Estimated by a model fitted to DFT

Pnma TiSi(210) on Fm-3m Co(111) / ML-r2SCAN+rVV10 / work of separation: 3.9 J/m²
Al(111) bonded to FeB-type TiB(210) / ML-r2SCAN+rVV10 (remark: this method has passed no lab check, and failed one on pairs that react) / work of separation: 3.4 J/m²
bcc Mo(100)/hexagonal Si3N4(10-10) stack / ML-r2SCAN+rVV10 (remark: this method failed a lab check: work of separation) / work of separation: 3.4 J/m²
β-W(110)/hexagonal LaZn5(11-21) stack / ML-r2SCAN+rVV10 / work of separation: 3.4 J/m²
P63/mmc Tm(0001) on Fd-3m LaRu2(111) / ML-r2SCAN+rVV10 / work of separation: 2.9 J/m²
B2 TiTc(100)/rutile RuO2(101) stack / ML-r2SCAN+rVV10 / work of separation: 4.5 J/m²
cubic Mo3Ge(110)/orthorhombic SrNbO3(100) stack / ML-r2SCAN+rVV10 / work of separation: 2.7 J/m²
L12 ScRh3(110)/monoclinic Cu2SiSe3(010) stack / ML-r2SCAN+rVV10 (remark: this method failed a lab check: work of separation) / work of separation: 3 J/m²